Neural-network predictions for possibly hypothetical materials.

formula, functional, remark, Young's modulus (Y) [GPa]
amorphous Ti63Si28Co9 oxide, ML-r²SCAN+rVV10, a learned potential made the glass, 92